A fitted model's guesses (not simulated directly).

| Compound | Symmetry | Theory | ε2^inter(0.75 eV) |
|---|---|---|---|
| Sr3Pt7Si2 | R-3m | ML-r2SCAN meta-GGA | 51 |
| Mn9Fe6Si16Ru14 | P3 | ML-r2SCAN meta-GGA | 36.3 |
| La3FeSn | Pm-3m | ML-r2SCAN meta-GGA | 27.4 |
| Sr4AgGa | P4/mmm | ML-r2SCAN meta-GGA | 35.4 |
| CeGeSi | Imma | ML-r2SCAN meta-GGA | 55 |
| Cd6Sb2N | P-3m1 | ML-r2SCAN meta-GGA | 11.6 |
| TaGa12Ni4Pt3Rh | Immm | ML-r2SCAN meta-GGA | 44.9 |
| Ag3SiTe2S2 | C2 | ML-r2SCAN meta-GGA | 10.3 |
| Ca2ZnCu7 | P2/m | ML-r2SCAN meta-GGA | 51.1 |
| Ta3CuMn2 | P4/mmm | ML-r2SCAN meta-GGA | 28.8 |
| Sr2Hg3Pd7O14 | C2/m | ML-r2SCAN meta-GGA | 1.81 |
| YRu4Sn4 | P42/n | ML-r2SCAN meta-GGA | 25.0 |
| ScTiAl | Imma | ML-r2SCAN meta-GGA | 42.3 |
| Rh2SnBi | Pmc21 | ML-r2SCAN meta-GGA | 26.5 |
| VCrMo3 | Cmcm | ML-r2SCAN meta-GGA | 56 |
| Pd2CrSb | Fm-3m | ML-r2SCAN meta-GGA | 26.1 |
| Sc3InB4 | Pmmm | ML-r2SCAN meta-GGA | 23.8 |
| RuSr4 | Im-3m | ML-r2SCAN meta-GGA | 30.1 |
| Tl12Sb4As6Rh3 | P-6 | ML-r2SCAN+rVV10 | 31.2 |
| Au3InAl2 | P2_1/m | ML-r2SCAN meta-GGA | 60 |
| ordered SrAl0.5Ga0.5Bi2 | Imm2 | ML-r2SCAN+rVV10 | 16.2 |
| MgNb2Ni9 | P4/mmm | ML-r2SCAN meta-GGA | 30.2 |
| ScNi4ZnBi2 | R-3m | ML-r2SCAN meta-GGA | 40.2 |
| Ti2CuAgRh | P4/nmm | ML-r2SCAN meta-GGA | 51.0 |
| BaNi5InP2 | P4/mmm | ML-r2SCAN meta-GGA | 33.2 |
| Li3Y2Ga7W | P4/mmm | ML-r2SCAN meta-GGA | 42.0 |
| Ca2Rh2As | I4/mmm | ML-r2SCAN meta-GGA | 23.8 |
| PtPS4 | P-1 | ML-r2SCAN+rVV10 | 3.89 |
| AlO2Si2 | P4/mbm | ML-r2SCAN meta-GGA | 2.23 |
| Y10MgSc4Ru24 | P4/mmm | ML-r2SCAN meta-GGA | 64 |
| Ni5MgZn6 | Cmmm | ML-r2SCAN meta-GGA | 30.8 |
| Sr6MgCu | Amm2 | ML-r2SCAN meta-GGA | 42.0 |